According to an ML model of a dielectric-dependent hybrid + spin-orbit coupling, the CaSnO3/Pb0.5Ca0.5ZrO3 heterojunction, coherently strained to (001)-oriented NaTa0.25Sb0.75O3 (remark: this method failed a lab check) has a hole barrier from the first layer into the second of -2.0 eV. At the ML model of a dielectric-dependent hybrid + spin-orbit coupling level, the β-AlGaO3/β-Ga2O3 heterojunction, coherently strained to (010)-oriented β-Al0.75Ga1.25O3 (remark: this method failed a lab check) shows a hole barrier from the first layer into the second of 0.0 eV. According to an ML model of a dielectric-dependent hybrid + spin-orbit coupling, the Y0.5La0.5ScO3/SrHf0.5Zr0.5O3 heterojunction, coherently strained to (001)-oriented Sr0.5Pb0.5TiO3 (remark: this method failed a lab check) has a hole barrier from the first layer into the second of 0.6 eV. At the ML model of a dielectric-dependent hybrid + spin-orbit coupling level, β-AlIn0.5Ga0.5O3/β-Al1.5In0.25Ga0.25O3 on β-Al0.5In0.25Ga1.25O3(010) (remark: this method failed a lab check) shows a hole barrier from the first layer into the second of 0.1 eV.